These calculated values have been blurred a little, so none is exact.

Applied to W_Hf–Y_Hf in HZO (Pc, long-range-ordered alloy), approximate HSE06 gives the E_b for W_Hf^- + Y_Hf^- ⇌ (W_Hf–Y_Hf)^2- (> 0 is attractive) as -0.4 eV.
Note that the approximate HSE06 E_b for F_O^+ + Ga_In^0 ⇌ (F_O–Ga_In)^+ (> 0 is attractive) for F_O–Ga_In in bixbyite indium(III) oxide (Ia-3) is 0.3 eV.
The approximate HSE06 value of the E_b for Mg_Ti^0 + Nb_Ti^+ ⇌ (Mg_Ti–Nb_Ti)^+ (> 0 is attractive) for Mg_Ti–Nb_Ti in rutile (titania) (remark: sensitive to the host's soft mode; the host may rearrange around Mg_Ti–Nb_Ti(+1)) is 0.14 eV.
Based on approximate r2SCAN, the E_b for O_i^0 + O_i^0 ⇌ (O_i–O_i)^0 (> 0 is attractive) for O_i–O_i in hexagonal lanthana is estimated at about -0.24 eV.
Result for C_N–Ge_Ga in gallium(III) nitride, approximate r2SCAN level, E_b for C_N^- + Ge_Ga^+ ⇌ (C_N–Ge_Ga)^0 (> 0 is attractive): 1.22 eV.
Next is Si_Al–v_O in α-aluminum oxide (R-3c) (remark: Si_Al–v_O can rearrange into a lower defect), where approximate PBE0 puts the E_b for Si_Al^- + v_O^0 ⇌ (Si_Al–v_O)^- (> 0 is attractive) at about 1.93 eV.
Question: For Sr_La–H_i in rhombohedral LAO (R-3c), what is the E_b for Sr_La^- + H_i^+ ⇌ (Sr_La–H_i)^0 (> 0 is attractive) in approximate PBE0? Answer: about 0.57 eV.
Entry for Mg_Al–N_O in θ-aluminum oxide (C2/m): approximate PBE0 E_b for Mg_Al^0 + N_O^2+ ⇌ (Mg_Al–N_O)^2+ (> 0 is attractive) = about 1.56 eV.
With the approximate HSE06 functional, the E_b for H_i^- + H_i^- ⇌ (H_i–H_i)^2- (> 0 is attractive) for interstitial H next to interstitial H in h-BN (P63/mmc) works out to about -0.7 eV.
Based on approximate HSE06, the E_b for Fermi energy at the conduction band edge (> 0 is attractive) for B_Be–H_i in bromellite (beryllia) (remark: B_Be–H_i(-4) may not be converged; B_Be(-4) can rearrange into a lower defect; B_Be(-4) may not be converged) is estimated at -0.17 eV.
The short answer is that the approximate HSE06 E_b for Fermi energy at the valence band edge (> 0 is attractive) for F on C's site next to a vacancy of C in 4H-SiC (P63mc) is about -1.59 eV.
What does approximate r2SCAN give for the E_b for Cl_O^0 + Sr_Zr^2- ⇌ (Cl_O–Sr_Zr)^2- (> 0 is attractive) of Cl_O–Sr_Zr in monoclinic zirconium dioxide? about 0.40 eV.
For C_Si–C_i in silicon, the E_b for Fermi energy at the conduction band edge (> 0 is attractive) at the approximate HSE06 level of theory is about 1.27 eV.
For Hf on Al's site next to Zr on Al's site in alpha-Al2O3 (R-3c), the approximate HSE06 E_b for Hf_Al^+ + Zr_Al^+ ⇌ (Hf_Al–Zr_Al)^2+ (> 0 is attractive) is about -0.21 eV.
Method: approximate r2SCAN; property: E_b for Ge_Zr^+ + Hf_Zr^0 ⇌ (Ge_Zr–Hf_Zr)^+ (> 0 is attractive); structure: Ge_Zr–Hf_Zr in monoclinic zirconium dioxide; value: 0.17 eV.
Result for N_O–N_O in ferroelectric orthorhombic hafnia (remark: N_O–N_O(+4) may not be converged), approximate HSE06 level, E_b for N_O^2+ + N_O^2+ ⇌ (N_O–N_O)^4+ (> 0 is attractive): 2.93 eV.
